Approximate values from a learned model:

Calculations on the Li_Ca defect in monoclinic Ca4Nb2O9 [P2_1/c] (at the allowed chemical potentials that minimize its formation energy) with ML-r²SCAN with HSE06 band edges (remark: further charges may be stable) yield a formation energy with Fermi level at valence band top (charge +2) of -0.67 eV.
With ML-r²SCAN with HSE06 band edges, we obtain for interstitial S in ZnHgSeS [Cm] (in the growth that favours it most) (remark: further charges may be stable) a formation energy with Fermi level at valence band top (charge +2) of 1.18 eV.
Calculations on the Au_Na defect in orthorhombic AuNa2Sb [Cmcm] (at the allowed chemical potentials that minimize its formation energy) with ML-r²SCAN+rVV10 with HSE06 band edges (remark: further charges may be stable) yield a formation energy with Fermi level at valence band top (charge +2) of 1.21 eV.
With ML-r²SCAN+rVV10 with HSE06 band edges, we obtain for S vacancy in Zn3HgS4 [P-43m] (in the growth that favours it most) (remark: further charges may be stable) a formation energy with Fermi level at valence band top (charge +2) of -0.03 eV.
With ML-r²SCAN with HSE06 band edges, we obtain for O on P's site in Zn7P10 [Fdd2] (in the growth that favours it most) (remark: further charges may be stable) a formation energy with Fermi level at valence band top (charge +2) of 0.93 eV.
Calculations on the S_B defect in tetragonal BGaK2S4 [I-4] (at the allowed chemical potentials that minimize its formation energy) with ML-r²SCAN with HSE06 band edges (remark: further charges may be stable) yield a formation energy with Fermi level at valence band top (charge +2) of 0.99 eV.
With ML-r²SCAN with HSE06 band edges, we obtain for the C_O defect in hexagonal O6PaRb2Ta [P6_3/mmc] (at the allowed chemical potentials that minimize its formation energy) (remark: further charges may be stable) a formation energy with Fermi level at valence band top (charge +2) of -0.54 eV.
With ML-r²SCAN+rVV10 with HSE06 band edges, we obtain for the v_Te defect in monoclinic Ag2MgSe3SiTe [Cm] (at the allowed chemical potentials that minimize its formation energy) (remark: further charges may be stable) a formation energy with Fermi level at valence band top (charge +2) of 1.46 eV.
With ML-r²SCAN with HSE06 band edges, we obtain for the N_O defect in monoclinic O7Sc2Si2 [C2/m] (at the allowed chemical potentials that minimize its formation energy) (remark: further charges may be stable) a formation energy with Fermi level at valence band top (charge +2) of -0.74 eV.
Calculations on the Va_Hg defect in triclinic Hg5KSe3Te4V [P-1] (at the allowed chemical potentials that minimize its formation energy) with ML-r²SCAN with HSE06 band edges (remark: further charges may be stable) yield a formation energy with Fermi level at valence band top (charge +2) of 0.82 eV.
With ML-r²SCAN with HSE06 band edges, we obtain for the Nb_Sr defect in monoclinic CdO3Sr2 [C2/c] (at the allowed chemical potentials that minimize its formation energy) (remark: further charges may be stable) a formation energy with Fermi level at valence band top (charge +2) of -2.05 eV.
Calculations on Sn vacancy in Mn2MgSnS4 [I-42m] (in the growth that favours it most) with ML-r²SCAN with HSE06 band edges (remark: further charges may be stable) yield a formation energy with Fermi level at valence band top (charge +2) of 1.02 eV.
With ML-r²SCAN with HSE06 band edges, we obtain for the Nb_Al defect in tetragonal Al2AsP [P-4m2] (at the allowed chemical potentials that minimize its formation energy) (remark: further charges may be stable) a formation energy with Fermi level at valence band top (charge +2) of 1.46 eV.
With ML-r²SCAN with HSE06 band edges, we obtain for Si vacancy in ZnSiO3 [R-3] (in the growth that favours it most) (remark: further charges may be stable) a formation energy with Fermi level at valence band top (charge +2) of 4.50 eV.
Calculations on the v_S defect in orthorhombic Nb2Pd3S8 [Pbam] (at the allowed chemical potentials that minimize its formation energy) with ML-r²SCAN with HSE06 band edges (remark: further charges may be stable) yield a formation energy with Fermi level at valence band top (charge +2) of 0.74 eV.
With ML-r²SCAN+rVV10 with HSE06 band edges, we obtain for the As_Te defect in cubic K2Te [Fm-3m] (at the allowed chemical potentials that minimize its formation energy) (remark: further charges may be stable) a formation energy with Fermi level at valence band top (charge +2) of 0.46 eV.